Properties predicted by machine learning for materials that may not exist (not first-principles results):

With ML-r²SCAN, we obtain for a-HfSiO4 covered by Zr3Mo (remark: a learned potential made the glass; this method failed a lab check) an effective work function of 3.92 eV.
With ML-r²SCAN+rVV10, we obtain for the (01-12) surface of Rb8HfO6 (R-3) a surface energy of 0.33 J/m2.
Calculations on monolayer gallium(II) sulfide supported on nickel disilicide (110) with ML-r²SCAN+rVV10 yield a unrelaxed work of separation of 0.31 J/m².
Calculations on LaTiTaN4 (Pbca) with ML-r²SCAN yield a bulk modulus of 169 GPa.
With ML-HSE06, we obtain for ZnF2·H2O (Cmcm) a predicted band gap of 6.39 eV.
With ML-r²SCAN, we obtain for a (01-11)-oriented Pd2Ru surface (P-3m1) a work function of 5.10 eV.
With ML-r²SCAN, we obtain for amorphous Si0.53Y0.23Mg0.16Ta0.08O1.765 (remark: a learned potential made the glass) a predicted gap with tail states of 4.33 eV.
With ML-r²SCAN+rVV10 with HSE06 band edges, we obtain for P3121 AlPO4(0001) on P63/mmc MoS2(0001), fit 2 a valence offset (film less substrate) of -2.81 eV.
Calculations on a film of ScPd on α-Ga2O3(0001) with ML-r²SCAN with HSE06 band edges (remark: this method failed a lab check) yield an electron barrier of 0.00 eV.
Calculations on P-3m1 hafnium disulfide (0001) on a Pnma Ca3AsN(001) substrate, fit 2 with ML-r²SCAN+rVV10 (remark: this method failed a lab check) yield a work of separation of 0.84 J/m².
Calculations on a dilute solid solution of palladium in Cr (Im-3m) with ML-r²SCAN yield a heat of solution from its element of 0.51 eV.
With ML-r²SCAN, we obtain for a film of Er2Pt on gallium nitride (0001) an interface energy of -0.08 J/m².